Calculated results with some random noise added

Crystal	Symmetry	System	Method	Remark	Result
monoclinic HfO2	P21/c	lutetium in place of one hafnium atom paired with an yttrium atom occupying a hafnium site	approximate HSE06	-	depth of the 0/-2 level below the CBM 4.52 eV
CaF2	Fm-3m	Y on Ca's site next to interstitial H	approximate HSE06	the host may rearrange around Y_Ca–H_i(-1); the host may rearrange around Y_Ca–H_i(-2)	distance of the -1/-2 level below the conduction band 0.17 eV